Estimated by a model fitted to DFT

monoclinic alumina (C2/m), Sb_i diffusion, θ-phase, +3 charge state by ML-r²SCAN => migration barrier 1.68 eV
cubic zinc sulfide (F-43m), Pt_i diffusion, zinc-blende, +1 charge state by ML-r²SCAN => migration barrier 0.41 eV
SiC (F-43m), P migration by the interstitial mechanism, 3C, charge +1 by ML-predicted r²SCAN => migration barrier 1.83 eV
HfSiO4 (I41/amd), S migration by the interstitial mechanism, zircon-type, charge 0 by ML-predicted r²SCAN => migration barrier 0.55 eV
cubic titanium nitride (Fm-3m), vacancy-mediated gold diffusion on the nitrogen sublattice, rock-salt by surrogate r²SCAN => migration barrier 3.42 eV
cubic cuprous oxide (Pn-3m), S_i diffusion, cuprite, neutral by ML-predicted r²SCAN => migration barrier 0.68 eV
rhombohedral lanthanum aluminate (R-3c), B_i diffusion, rhombohedral, -1 charge state by ML-r²SCAN => migration barrier 1.76 eV
rhombohedral lithium tantalate (R3c), Te_i diffusion, rhombohedral, neutral by ML-estimated r²SCAN => migration barrier 1.07 eV
cubic cadmium telluride (F-43m), C_i diffusion, zinc-blende, +2 charge state by ML-r²SCAN => migration barrier 0.75 eV
cubic carbon (Fd-3m), Zr_i diffusion, diamond-cubic, +1 charge state by estimated r²SCAN => migration barrier 2.93 eV
tetragonal zirconia (P4_2/nmc), Ti_i diffusion, tetragonal, +2 charge state by estimated r²SCAN => migration barrier 2.12 eV
SiO2 (P3221), Se migration by the interstitial mechanism, α-quartz, charge +1 by ML-estimated r²SCAN => migration barrier 0.59 eV
orthorhombic nickel monosilicide (Pnma), vacancy-mediated scandium diffusion on the silicon sublattice, orthorhombic by surrogate r²SCAN => migration barrier 1.89 eV
monoclinic hafnium oxide (P2_1/c), Re_i diffusion, monoclinic, +2 charge state by ML-estimated r²SCAN => migration barrier 3.26 eV
ZrSiO4 (I41/amd), vanadium migration by the interstitial mechanism, zircon-type, charge +1 by estimated r²SCAN => migration barrier 0.73 eV
BeO (P63mc), Fe migration by the interstitial mechanism, wurtzite, charge +2 by ML-HSE => migration barrier 1.35 eV
cubic tantalum carbide (Fm-3m), vacancy-mediated silicon diffusion on the tantalum sublattice, rock-salt by estimated r²SCAN => migration barrier 4.49 eV
cubic zinc telluride (F-43m), vacancy-mediated tungsten diffusion on the zinc sublattice, zinc-blende, -1 charge state by surrogate r²SCAN => migration barrier 1.65 eV
cubic calcium fluoride (Fm-3m), Ga_i diffusion, fluorite-type, +3 charge state by ML-estimated r²SCAN => migration barrier 1.84 eV
cubic gallium antimonide (F-43m), vacancy-mediated strontium diffusion on the gallium sublattice, zinc-blende, -2 charge state by estimated HSE => migration barrier 2.33 eV
tetragonal tin monoxide (P4/nmm), Pd_i diffusion, tetragonal, +2 charge state by ML-estimated HSE => migration barrier 0.93 eV
tetragonal titanium dioxide (P4_2/mnm), vacancy-mediated selenium diffusion on the oxygen sublattice, rutile, neutral by estimated r²SCAN => migration barrier 2.66 eV
BAs (F-43m), Re migration by the interstitial mechanism, zinc-blende, charge +1 by ML-estimated HSE => migration barrier 2.11 eV
hexagonal tungsten disulfide (P6_3/mmc), Sr_i diffusion, bulk 2H, +2 charge state by estimated r²SCAN => migration barrier 1.51 eV
SnO2 (P42/mnm), Lu migration by the vacancy mechanism, rutile, on Sn's site, paired with a vacancy of Sn, charge -5 by estimated r²SCAN => migration barrier 3.01 eV
cubic germanium (Fd-3m), vacancy-mediated cadmium diffusion on the germanium sublattice, diamond-cubic, neutral by surrogate r²SCAN => migration barrier 1.27 eV
hexagonal gallium nitride (P6_3mc), vacancy-mediated strontium diffusion on the gallium sublattice, wurtzite, -4 charge state by surrogate r²SCAN => migration barrier 2.61 eV
Au (Fm-3m), Nb migration by the vacancy mechanism, fcc, on Au's site, paired with a vacancy of Au by surrogate r²SCAN => migration barrier 0.88 eV
orthorhombic disilicon dinitride oxide (Cmc2_1), Ta_i diffusion, orthorhombic, +1 charge state by surrogate HSE => migration barrier 0.88 eV
trigonal lanthanum oxide (P-3m1), vacancy-mediated chlorine diffusion on the oxygen sublattice, hexagonal, -1 charge state by ML-estimated r²SCAN => migration barrier 2.66 eV
cubic silicon (Fd-3m), Sn_i diffusion, diamond-cubic, +1 charge state by ML-estimated r²SCAN => migration barrier 1.18 eV
MgO (Fm-3m), Co migration by the interstitial mechanism, rock-salt, charge +2 by ML-estimated r²SCAN => migration barrier 0.52 eV